Rough figures, taken from calculations and perturbed at random.

In this work, the (2-/3-) level relative to the valence band maximum for the complex formed by a tantalum-for-hafnium substitution and a silicon-for-hafnium substitution in monoclinic hafnium oxide (P2_1/c, no. 14) (remark: some electrons of Si_Hf–Ta_Hf(-2) may be the host's own; some electrons of Si_Hf–Ta_Hf(-3) may be the host's own) at the approximate DFT-HSE06 level is about 5.65 eV.
Modelling the complex formed by an yttrium-for-zirconium substitution and an yttrium-for-zirconium substitution in monoclinic zirconia with approximate DFT-HSE06, one finds that the association energy (positive means attraction) for neutral pair from neutral constituents is about 1.04 eV.
According to approximate DFT-HSE06, the metastable (0/1-) level's depth below the conduction band minimum for the complex formed by a nitrogen interstitial and a sulfur-for-carbon substitution in 4H-silicon carbide equals -0.30 eV.
For Si on Al's site in α-Al2O3 (R-3c), the (1+/1-) level relative to the valence band maximum expected from approximate DFT-HSE06 is about 6.84 eV.
With exchange and correlation described by approximate r2SCAN+rVV10 with HSE06 band edges, the conduction band discontinuity ΔEc (positive if higher in KLaS2) for the KLaS2(10-11) (R-3m)/Sr2Si(001) (Pnma) interface is about -0.06 eV.
The association energy (positive means attraction) for N_O× + V_Zn′′ → (N_O–V_Zn)′′ that approximate DFT-HSE06 assigns to N on O's site next to a vacancy of Zn in InGaZnO4 (P2/m, an ordered alloy) (remark: N_O–v_Zn can rearrange into a lower defect) is about 0.28 eV.
For the ΔEm for 3D migration of titanium interstitial migration in GaAs (gallium arsenide) (+1 charge state, unpaired electrons: 3), approximate DFT-r2SCAN yields about 1.43 eV.
The relative energy (N-site substitution in the 6th GaN atomic layer vs. main interfacial site) for interfacial N-site Sb in the AlN/GaN(0001) heterostructure (sheet concentration of 2.85×10¹⁴ atoms/cm²), according to approximate DFT-r2SCAN, is about 0.02 eV.
